ML estimates (not calculations)

Mg₁₆V₉Ti₂(100) surface (P1̄) by ML-RPBE => RPBE adsorption energy of CH₃ 0.4 eV
NiNaH₃(100) surface (Pm3̄m) by ML-DFT (r2SCAN) => r²SCAN ΔE_ads(O) 0.4 eV
BaCa3SnSi (R-3m), (0001) surface by an ML model of the study of adsorption in HSE06+D4 (starting from r2SCAN's structures) => energy change on oxygen adsorption using the HSE06 hybrid functional with Grimme's D4 dispersion -0.6 eV
Ba5Ge5N2 (Imm2), (110) surface by ML-RPBE => RPBE adsorption energy of N 0.1 eV
Hf2TiC3 (P-3m1), (10-12) surface by ML-DFT (r2SCAN) => r²SCAN ΔE_ads(F) -0.9 eV
cobalt(III) selenide(110) surface (Pmma) by ML-DFT (r2SCAN) => OH adsorption energy (r2SCAN) 0.6 eV
FeCrAs₄(101) surface (P2/m) by an ML model of the study of adsorption in HSE06+D4 (starting from r2SCAN's structures) => adsorption energy E_ads of CO calculated using HSE06 with the D4 dispersion correction -1.4 eV
CrTi₄N₄(001) surface (I4/m) by ML-RPBE => RPBE adsorption energy of N -1.9 eV
platinum(111) surface by ML-DFT (r2SCAN) => r²SCAN ΔE_ads(H) -0.6 eV
HfTi2Zn6Ga4Ir8 (Cm), (010) surface by an ML model of the study of adsorption in HSE06 (starting from r2SCAN+rVV10's structures) => E_ads(O) from HSE06 -0.9 eV
FeCo2Al6 (P-62m), (10-10) surface by an ML model of the study of adsorption in HSE06 (starting from r2SCAN's structures) => E_ads(H) from HSE06 -0.6 eV
Y6ThSn4Se3 (Pmmm), (113) surface by ML-RPBE => RPBE adsorption energy of N -0.7 eV
AlIn₃N₄(010) surface (Pmn2₁) by an ML model of the study of adsorption in HSE06 (starting from r2SCAN's structures) => E_ads(S) from HSE06 -0.5 eV
RhSnFe₈Pa(100) surface (C2/m) by ML-RPBE => RPBE adsorption energy of Cl -1.7 eV
YAg5 (P6/mmm), (0001) surface by an ML model of the study of adsorption in HSE06 (starting from r2SCAN's structures) => E_ads(H) from HSE06 -0.3 eV
MgCd3Se4 (Pmn21), (010) surface by ML-RPBE => RPBE adsorption energy of H 1.4 eV
Pt₅P₄(101̄) surface (P2₁/c) by an ML model of the study of adsorption in HSE06 (starting from r2SCAN's structures) => E_ads(S) from HSE06 -0.5 eV
GaPd₃(111) surface (Pm3̄m) by ML-DFT (r2SCAN) => r²SCAN ΔE_ads(H) -0.6 eV
SnIrTh(112̄1) surface (P6̄2m) by ML-RPBE => RPBE adsorption energy of H -0.6 eV
Cr₄Ge₃(101) surface (I4/mmm) by an ML model of the study of adsorption in HSE06 (starting from r2SCAN's structures) => HSE06 adsorption energy of CO -1.7 eV
RuTi₂Si₂(201̄) surface (C2/m) by ML-DFT (r2SCAN) => r²SCAN ΔE_ads(H) -0.5 eV
Mn3SnSb (P-6m2), (21-30) surface by an ML model of the study of adsorption in HSE06+D4 (starting from r2SCAN's structures) => energy change on hydrogen adsorption using the HSE06 hybrid functional with Grimme's D4 dispersion -0.6 eV
Mg3CuAl3Si2 (P-62m), (11-21) surface by ML-RPBE => RPBE adsorption energy of O -1.8 eV
Pd₉Cu₂₂In₇Mn₂(011̄1) surface (P3̄) by ML-RPBE => RPBE adsorption energy of CO -0.9 eV